ZnTlRbSe₃ [C2] by ML-r²SCAN+rVV10 → average LTC at room temperature excluding isotope scattering, from r2SCAN Boltzmann transport calculations 0.59 W/(m·K)
CdBaO2 [R-3m], at 300 K by ML-DFT-r2SCAN → κL (isotopically pure) 3.4 W/(m·K)
AlSb₂ [Pna2₁], temperature: 300 by ML-DFT-r2SCAN → average LTC at room temperature excluding isotope scattering, from r2SCAN Boltzmann transport calculations 8.1 W/(m·K)
LiSbN2 [P-42m], at 300 K by ML-DFT-r2SCAN → κL (isotopically pure) 46 W/(m·K)
Fe2CdGeS4 [Pmn21], at 300 K by ML-DFT-r2SCAN → κL (isotopically pure) 4.1 W/(m·K)
Y₄SrO₆F₂ [P-1], T = 300 K by ML-DFT-r2SCAN → κL (isotopically pure) 4.2 W/(m·K)
Al₄MnZnSe₈ [C2], T = 300 K by ML-DFT-r2SCAN → κL (isotopically pure) 7.1 W/(m·K)
V₅TlS₈ [Cm], T = 300 K by ML-r²SCAN+rVV10 → κL (isotopically pure) 2.56 W/(m·K)
Ir₂Cs₃H₉ [R-3c], temperature: 300 by ML-DFT-r2SCAN → average LTC at room temperature excluding isotope scattering, from r2SCAN Boltzmann transport calculations 1.33 W/(m·K)
ErOCl [P4/nmm], at 300 K by ML-r²SCAN+rVV10 → κL (isotopically pure) 5.9 W/(m·K)
Al₄CdO₇ [C2/c] by ML-DFT-r2SCAN → average LTC at room temperature excluding isotope scattering, from r2SCAN Boltzmann transport calculations 8.2 W/(m·K)
Li₅PS [P4/mmm], temperature: 300 by ML-DFT-r2SCAN → average LTC at room temperature excluding isotope scattering, from r2SCAN Boltzmann transport calculations 3.6 W/(m·K)
ordered ErSeBr₀.₈₇₅Cl₀.₁₂₅ [P2₁] by ML-r²SCAN+rVV10 → average LTC at room temperature excluding isotope scattering, from r2SCAN Boltzmann transport calculations 0.89 W/(m·K)
K₁₂Rb₂Se₇ [I-43d], T = 300 K by ML-DFT-r2SCAN → κL (isotopically pure) 0.86 W/(m·K)
CeKGeSe₄ [P2₁], T = 300 K by ML-r²SCAN+rVV10 → κL (isotopically pure) 0.68 W/(m·K)
TcCd₂Ba₃O₉ [P-3m1], T = 300 K by ML-r²SCAN+U → κL (isotopically pure) 2.08 W/(m·K)